{"compound": "cesium dysprosium sulfide (CsDyS4)", "space_group": "P4/nbm, no. 125", "system": "F_S, growth conditions giving the lowest defect formation energy", "method": "ML-r²SCAN+rVV10 with HSE06 band edges", "remark": "further charges may be stable", "formation energy with Fermi level at valence band top (charge 0) [eV]": 1.97}
{"compound": "Tl2GeSe3", "space_group": "P-1, no. 2", "system": "Sb_Ge, growth conditions giving the lowest defect formation energy", "method": "ML-r²SCAN+rVV10 with HSE06 band edges", "remark": "further charges may be stable", "formation energy with Fermi level at valence band top (charge 0) [eV]": 0.85}
{"compound": "intermetallic EuMg3Bi3", "space_group": "R-3, no. 148", "system": "H_i, growth conditions giving the lowest defect formation energy", "method": "ML-r²SCAN+rVV10 with HSE06 band edges", "remark": "further charges may be stable", "formation energy with Fermi level at valence band top (charge 0) [eV]": 1.40}
{"compound": "ordered Mg0.5Cd0.5Te", "space_group": "P-4m2, no. 115", "system": "H_i, growth conditions giving the lowest defect formation energy", "method": "ML-r²SCAN+rVV10 with HSE06 band edges", "remark": "further charges may be stable", "formation energy with Fermi level at valence band top (charge 0) [eV]": 2.58}
{"compound": "cubic RuTe2", "system": "Cl_Te, growth conditions giving the lowest defect formation energy", "method": "ML-r²SCAN with HSE06 band edges", "remark": "further charges may be stable", "formation energy with Fermi level at valence band top (charge 0) [eV]": 1.02}
{"compound": "rubidium silver sulfide (RbAg3S2)", "space_group": "C2/m, no. 12", "system": "Sr_Rb, growth conditions giving the lowest defect formation energy", "method": "ML-r²SCAN with HSE06 band edges", "remark": "further charges may be stable", "formation energy with Fermi level at valence band top (charge 0) [eV]": 1.27}
{"compound": "Tl4Si2O7S3", "space_group": "I4_1/amd, no. 141", "system": "N_S, growth conditions giving the lowest defect formation energy", "method": "ML-r²SCAN with HSE06 band edges", "remark": "further charges may be stable", "formation energy with Fermi level at valence band top (charge 0) [eV]": 3.79}
{"compound": "Cu2WO4", "space_group": "P-1", "system": "F on O's site, in the growth that favours it most", "method": "ML-r²SCAN with HSE06 band edges", "remark": "further charges may be stable", "formation energy with Fermi level at valence band top (charge 0) [eV]": 1.48}
{"compound": "CuAlGeSiN4", "space_group": "Pc, no. 7", "system": "V_Al, growth conditions giving the lowest defect formation energy", "method": "ML-r²SCAN with HSE06 band edges", "remark": "further charges may be stable", "formation energy with Fermi level at valence band top (charge 0) [eV]": 5.90}
{"compound": "tin zirconium sulfide (Sn7ZrS16)", "space_group": "P-1, no. 2", "system": "S_i, growth conditions giving the lowest defect formation energy", "method": "ML-r²SCAN with HSE06 band edges", "remark": "further charges may be stable", "formation energy with Fermi level at valence band top (charge 0) [eV]": 1.15}
{"compound": "calcium selenide (CaSe)", "space_group": "Fm-3m, no. 225", "system": "Nd_Ca, growth conditions giving the lowest defect formation energy", "method": "ML-r²SCAN+rVV10 with HSE06 band edges", "remark": "further charges may be stable", "formation energy with Fermi level at valence band top (charge 0) [eV]": 0.61}
{"compound": "PNF2", "space_group": "Cmc21", "system": "interstitial Ag, in the growth that favours it most", "method": "ML-r²SCAN+rVV10 with HSE06 band edges", "remark": "further charges may be stable", "formation energy with Fermi level at valence band top (charge 0) [eV]": 3.27}
{"compound": "tetragonal PtS", "system": "H_i, growth conditions giving the lowest defect formation energy", "method": "ML-r²SCAN with HSE06 band edges", "remark": "further charges may be stable", "formation energy with Fermi level at valence band top (charge 0) [eV]": 1.70}
{"compound": "KAlP2S7", "space_group": "C2, no. 5", "system": "K_Al, growth conditions giving the lowest defect formation energy", "method": "ML-r²SCAN+rVV10 with HSE06 band edges", "remark": "further charges may be stable", "formation energy with Fermi level at valence band top (charge 0) [eV]": 2.64}
{"compound": "RaSb2F12", "space_group": "P-1", "system": "interstitial F, in the growth that favours it most", "method": "ML-r²SCAN+rVV10 with HSE06 band edges", "remark": "further charges may be stable", "formation energy with Fermi level at valence band top (charge 0) [eV]": 2.20}
{"compound": "barium phosphide (BaP10)", "space_group": "Cmc2_1, no. 36", "system": "Si_P, growth conditions giving the lowest defect formation energy", "method": "ML-r²SCAN with HSE06 band edges", "remark": "further charges may be stable", "formation energy with Fermi level at valence band top (charge 0) [eV]": 1.40}
{"compound": "ABW-type RbAlSiO4", "system": "Br_O, growth conditions giving the lowest defect formation energy", "method": "ML-r²SCAN with HSE06 band edges", "remark": "further charges may be stable", "formation energy with Fermi level at valence band top (charge 0) [eV]": 3.73}
{"compound": "ordered In0.25Al0.75As", "space_group": "P-43m, no. 215", "system": "As_In, growth conditions giving the lowest defect formation energy", "method": "ML-r²SCAN with HSE06 band edges", "remark": "further charges may be stable", "formation energy with Fermi level at valence band top (charge 0) [eV]": 1.46}
{"compound": "GaAs", "space_group": "F-43m", "system": "As on Ga's site, in the growth that favours it most", "method": "ML-r²SCAN+rVV10 with HSE06 band edges", "remark": "further charges may be stable", "formation energy with Fermi level at valence band top (charge 0) [eV]": 1.61}
{"compound": "zircon-type TiSiO4", "system": "Ti_Si, growth conditions giving the lowest defect formation energy", "method": "ML-r²SCAN with HSE06 band edges", "remark": "further charges may be stable", "formation energy with Fermi level at valence band top (charge 0) [eV]": 1.00}
{"compound": "Ba3Al4O9", "space_group": "P-1", "system": "Mg on Al's site, in the growth that favours it most", "method": "ML-r²SCAN with HSE06 band edges", "remark": "further charges may be stable", "formation energy with Fermi level at valence band top (charge 0) [eV]": 1.77}
{"compound": "Sr7Zr(BO3)6", "space_group": "R-3, no. 148", "system": "vanadium on the zirconium site, growth conditions giving the lowest defect formation energy", "method": "ML-r²SCAN with HSE06 band edges", "remark": "further charges may be stable", "formation energy with Fermi level at valence band top (charge 0) [eV]": 0.42}
{"compound": "ordered Ga0.875Al0.125As", "space_group": "F-43m, no. 216", "system": "Y_As, growth conditions giving the lowest defect formation energy", "method": "ML-r²SCAN+rVV10 with HSE06 band edges", "remark": "further charges may be stable", "formation energy with Fermi level at valence band top (charge 0) [eV]": 3.51}
{"compound": "silver cadmium aluminum telluride (AgCdAlTe3)", "space_group": "Cm, no. 8", "system": "Y_Al, growth conditions giving the lowest defect formation energy", "method": "ML-r²SCAN+rVV10 with HSE06 band edges", "remark": "further charges may be stable", "formation energy with Fermi level at valence band top (charge 0) [eV]": 1.16}